Surrogate-model predictions

{"compound": "monoclinic HfO2", "space_group": "P21/c", "system": "Mg_Hf substitution beside Lu at a Hf site", "method": "ML-predicted HSE06", "remark": "shallow levels aren't counted", "transition level below conduction band (+2/+1) [eV]": 5.52}
{"compound": "4H-SiC", "system": "single Hf atom replacing C paired with Si at a site normally held by C at nearest-neighbour distance", "method": "ML-estimated HSE06", "remark": "shallow levels aren't counted", "transition level below conduction band (+1/0) [eV]": 1.42}